Machine-learning estimates, not calculations

Within ML-r²SCAN, migration of the C interstitial in GeO$_2$ (P3$_1$21) (α-quartz, q=0) is found to have a migration barrier of 2.34 eV.
Migration of the I interstitial in C (Fd$\bar{3}$m) (diamond-cubic, q=0) was studied in ML-r²SCAN, where its migration barrier equals 5.44 eV.
Migration of the S interstitial in SnO (P4/nmm) (tetragonal, q=-2) was studied in estimated HSE, where its migration barrier equals 0.47 eV.
Within ML-HSE, migration of the Se interstitial in Ga$_2$O$_3$ (C2/m) (β-phase, q=+2) is found to have a migration barrier of 0.7 eV.
Migration of the Ta interstitial in GaAs (q=+3) was studied in ML-predicted HSE, where its migration barrier equals 1.75 eV.
Within ML-estimated r²SCAN, vacancy-assisted diffusion of substitutional Cl on As sites in AlAs (q=+1) is found to have a migration barrier of 2.57 eV.
Within ML-r²SCAN, vacancy-assisted diffusion of substitutional F on Pt sites in Pt is found to have a migration barrier of 0.63 eV.
Within surrogate HSE, Cd migration by the interstitial mechanism in ZrSiO4 (I41/amd) (zircon-type, charge +2) is found to have a migration barrier of 0.16 eV.
Within ML-estimated r²SCAN, vacancy-assisted diffusion of substitutional As on Ti sites in Ti (P6$_3$/mmc) (hcp) is found to have a migration barrier of 1.01 eV.
Migration of the Lu interstitial in TiO$_2$ (P4$_2$/mnm) (rutile, q=+3) was studied in ML-r²SCAN, where its migration barrier equals 1.58 eV.
Within ML-estimated r²SCAN, vacancy-assisted diffusion of substitutional Ni on Ge sites in Ge (q=0) is found to have a migration barrier of 0.98 eV.
Migration of the Ge interstitial in GaP (q=-2) was studied in estimated r²SCAN, where its migration barrier equals 1 eV.